Rough figures, taken from calculations and perturbed at random

| crystal | space group | case | theory | remark | result |
|---|---|---|---|---|---|
| diamond cubic Si | Fd-3m | Ge on Si's site next to Se on Si's site | approximate HSE06 | - | (2+/1+) defect level above the top of the valence band 0.37 eV |
| θ-Al2O3 | - | interstitial Mo (Mo_i) diffusion, +2 charge state, unpaired electrons: 2 | approximate r2SCAN | - | migration barrier height along [0 1 0] 0.89 eV |
| bixbyite In2O3 | - | interstitial Co (Co_i) diffusion, +3 charge state | approximate r2SCAN | At the highest saddle the closed shell isn't the lowest electronic state; If the spin changes on the way, to 2 unpaired electrons, the barrier in r2SCAN in the smaller cell could be as low as 1.27 eV; If the spin changes on the way, to 4 unpaired electrons, the barrier in r2SCAN could be as low as 1.04 eV; If the spin changes on the way, to 4 unpaired electrons, the barrier in HSE06 could be as low as 0.83 eV | 3D migration energy barrier E_m 2.08 eV |
| cubic Y2O3 | Ia-3, cubic | H_i–Zr_Y center | approximate HSE06 | - | (2+/0) defect level above the top of the valence band 2.98 eV |
| GaSb | - | V_Sb–Be_Ga center | approximate HSE06 | the host may rearrange around Be_Ga–v_Sb(-2); v_Sb(-1) can rearrange into a lower defect; v_Sb can rearrange into a lower defect | binding energy of the complex (positive means attraction) for Be_Ga¹⁻ + V_Sb¹⁻ -> (Be_Ga–V_Sb)²⁻ -0.14 eV |
| sinoite (Si2N2O) | - | C_N–B_Si center | approximate HSE06 | B_Si–C_N(+2) has rearranged away from the named sites; the host may rearrange around B_Si–C_N(+2); B_Si–C_N can rearrange into a lower defect | binding energy of the complex (positive means attraction) for B_Si¹⁺ + C_N¹⁺ -> (B_Si–C_N)²⁺ 2.41 eV |
| Ge | - | F_i–V_Ge center | approximate HSE06 | - | binding energy of the complex (positive means attraction) for V_Ge²⁻ + F_i¹⁻ -> (V_Ge–F_i)³⁻ 0.51 eV |
| wurtzite BeO | - | interstitial Au (Au_i) diffusion, +1 charge state | approximate HSE06 | - | E_m in the (0 0 1) plane 1.11 eV |
| anatase TiO2 | - | vacancy-mediated Ge diffusion on the Ti sublattice, -4 charge state | approximate HSE06 | The r2SCAN search in 96 sites also met a path whose top is at only about 2.0 eV | E_m in the (1 0 -1) plane 2.44 eV |
| HfO2 | Pca21 | La on Hf's site next to Zr on Hf's site | approximate HSE06 | the host may rearrange around La_Hf–Zr_Hf(+1); the host may rearrange around La_Hf–Zr_Hf(+2) | (2+/1+) defect level above the top of the valence band 0.06 eV |
| hafnon (HfSiO4) | - | F_O–F_O center | approximate HSE06 | - | binding energy of the complex (positive means attraction) for F_O¹⁺ + F_O¹⁺ -> (F_O–F_O)²⁺ -0.37 eV |
| wurtzite AlN | P63mc | Hf on Al's site | approximate HSE06 | - | (1+/0) defect level below the bottom of the conduction band 0.5 eV |
| bulk 2H-MoS2 | - | interstitial Si (Si_i) diffusion, neutral | approximate HSE06 | - | E_m in the (0 0 1) plane 0.49 eV |
| monoclinic ZrO2 | P21/c, monoclinic | Y_Zr–Sr_Zr center | approximate HSE06 | the host may rearrange around Sr_Zr–Y_Zr(0); the host may rearrange around Sr_Zr(0) | binding energy of the complex (positive means attraction) for Sr_Zr⁰ + Y_Zr⁰ -> (Sr_Zr–Y_Zr)⁰ 0.56 eV |
| GaN | - | Li_Ga–Be_Ga center | approximate HSE06 | the host may rearrange around Be_Ga–Li_Ga(+1); the host may rearrange around Be_Ga–Li_Ga(0) | (1+/0) defect level above the top of the valence band 0.09 eV |
| zinc-blende CdTe | F-43m | vacancy of Te next to a vacancy of Te | approximate HSE06 | - | (2+/0) defect level above the top of the valence band 0.8 eV |
| zinc-blende BN | - | V_B–O_N center | approximate HSE06 | v_B(-3) may not be converged | binding energy of the complex (positive means attraction) for E_F at the CBM 3.4 eV |
| zinc-blende ZnS | - | interstitial Sb (Sb_i) diffusion, -1 charge state | approximate HSE06 | In r2SCAN a form with the displaced host atom further from the guest, or the host further rearranged, lies up to 0.2 eV below the lowest compact form | 3D migration energy barrier E_m 0.76 eV |
| InGaZnO4 | P2/m, monoclinic | V_O–Sn_Ga center, compositionally ordered alloy | approximate HSE06 | - | binding energy of the complex (positive means attraction) for Sn_Ga¹⁺ + V_O⁰ -> (Sn_Ga–V_O)¹⁺ 1.17 eV |
| AlAs | - | V_Al center | approximate HSE06 | v_Al(+1) can rearrange into a lower defect; v_Al can rearrange into a lower defect | (1+/0) defect level above the top of the valence band 0.08 eV |
| β-Si3N4 | - | Si_N–Al_Si center | approximate HSE06 | - | binding energy of the complex (positive means attraction) for Al_Si⁰ + Si_N²⁺ -> (Al_Si–Si_N)²⁺ 2.73 eV |
| InP | - | H_i–S_P center | approximate HSE06 | - | binding energy of the complex (positive means attraction) for neutral defects 0.96 eV |
| ordered Hf0.5Zr0.5O2 | Pc, monoclinic | Sc_Hf–C_O center, compositionally ordered alloy | approximate HSE06 | - | binding energy of the complex (positive means attraction) for E_F at the CBM -0.64 eV |
| 4H-SiC | P63mc, hexagonal | P_C–Cl_C center | approximate HSE06 | - | binding energy of the complex (positive means attraction) for Cl_C²⁺ + P_C¹⁺ -> (Cl_C–P_C)³⁺ -0.76 eV |